Machine-learning estimates, not calculations

| crystal | space group | case | theory | remark | result |
|---|---|---|---|---|---|
| cubic Sc2O3 | Ia-3 | W_Sc–Zr_Sc center | estimated hybrid DFT (HSE06) | shallow levels aren't counted | (4+/3+) transition level above the valence band 2.11 eV |
| wurtzite GaN | P6_3mc | Te_N–Ga_i center | ML-hybrid DFT (HSE06) | - | E_bind (positive if bound) for p-type limit, EF = Ev -1.26 eV |